Machine-learning estimates, not calculations

1. AlAs (F-43m), migration of interstitial P, zinc-blende, charge 0: ML-estimated r2SCAN energy barrier for diffusion (excluding formation) 1.04 eV
2. SiC, interstitially diffusing Ca, q = +2, 4H: estimated r2SCAN kinetic barrier to long-range diffusion 2.26 eV
3. silicon, mobile interstitial Zr [+2]: ML-r2SCAN activation energy for migration 1.72 eV
4. CdTe (F-43m), Cr_i(0), zinc-blende: surrogate r2SCAN hopping barrier for long-range diffusion 0.64 eV